1. Zn in Ru at 550 K: ML-r²SCAN free energy of solute segregation to grain boundaries -0.5 eV
2. BaHfSe3 (P63cm): ML-r²SCAN hole eff. mass 0.7 m_0
3. BaGa2As2 (P21/c), Ni on the As site (NiAs): ML-r²SCAN+rVV10 with HSE06 band edges (remark: further charges may be stable) E(1−/0) - E_VBM 0.5 eV
4. BaSi7P10 (P1), H in an interstitial position (H_i): ML-HSE (remark: further charges may be stable) E(1−/0) - E_VBM 1.4 eV
5. LaAl0.75Sc0.25O3–SrTi0.25Ge0.75O3 heterointerface, (001) orientation, at the in-plane lattice constant of LaAlO3: an ML model of a dielectric-dependent hybrid + SOC (remark: this method failed a lab check) conduction band offset of SrTi0.25Ge0.75O3 with respect to LaAl0.75Sc0.25O3 -1.4 eV
6. β-Al1.5Ga0.5O3–β-AlGaO3 heterointerface, (−201) orientation, at the in-plane lattice constant of β-Al0.5In0.25Ga1.25O3: an ML model of a dielectric-dependent hybrid + SOC (remark: this method failed a lab check) conduction band offset of β-AlGaO3 with respect to β-Al1.5Ga0.5O3 -0.4 eV
7. CsNiFeF6 (Imma): ML-r²SCAN+U+rVV10 predicted band gap 2.4 eV
8. LiIn2Ag2Pt2Au2 (P1): ML-r²SCAN compression modulus 120 GPa
9. amorphous Zr55Sc20Ta14Hf11 oxide: ML-r²SCAN+rVV10 (remark: a learned potential made the glass) E-modulus 135 GPa
10. In0.5Ga0.5As–AlAs0.625Sb0.375 heterointerface, (001) orientation, at the in-plane lattice constant of GaSb: ML-HSE06 + SOC (remark: this method failed a lab check) valence band offset of In0.5Ga0.5As with respect to AlAs0.625Sb0.375 0.1 eV
11. SbBO3 (P21/c): ML-r²SCAN and r²SCAN+rVV10 optical dielectric constant 3.6
12. amorphous Sn–Ge–Se (27 at.% Sn, 27 at.% Ge and 46 at.% Se): ML-r²SCAN+rVV10 (remark: a learned potential made the glass) E-modulus 30 GPa